Approximate values from a learned model for materials that may not exist (not simulated directly).

With ML-r2SCAN with spin–orbit coupling, we obtain for Lu2Ti4O11 (C2/m) a spin splitting of the conduction band of 0.0 meV.